Approximate values from a learned model for possibly hypothetical materials (not first-principles results)

| formula | space group | method | result |
|---|---|---|---|
| CaIn$_2$O$_4$ | Pnma | ML-DFT (r2SCAN) | ε$_s$ 17.4 |
| TiMoAlFe | F$\bar{4}$3m | ML-DFT (r2SCAN) | estimated bandgap 0.00 eV |
| CaTe$_2$ | C2/c | ML-r2SCAN+rVV10 | average electron effective mass 0.199 m0 |
| In8Ga7BAs14P2 | P-4m2 | ML-HSEsol | ε$_s$ 13.5 |